Estimates for ideal, clean interfaces

- Immm RbO(013) on Pnma YScO3(110): surrogate r2SCAN+rVV10 W_sep 0.97 J/m²
- Pm-3m ZrIr3(111) on Fm-3m Rh(110): surrogate r2SCAN+rVV10 W_sep 4.69 J/m²
- Ba2ZrS4(101) on a CrSBr(001) substrate: surrogate r2SCAN+rVV10 W_sep 0.3 J/m²
- Ti3Al(10-10) on a Nb5Te4(110) substrate: surrogate r2SCAN+rVV10 W_sep 2.45 J/m²